Surrogate-model predictions

formula; functional; work per unit area to separate the interface into two free surfaces [J/m^2]
orthorhombic RuSb2(110)/cubic BP(110) stack; ML-r2SCAN+rVV10; 1.9
cubic ScN(100)/stannite Cu2CdSnTe4(001) stack; ML-r2SCAN+rVV10; 0.9
cubic V3Sb(110)/cubic ZrRh3(111) stack; ML-r2SCAN+rVV10; 5
tetragonal Mo3B2(100)/tetragonal YSi2(001) stack; ML-r2SCAN+rVV10; 3.9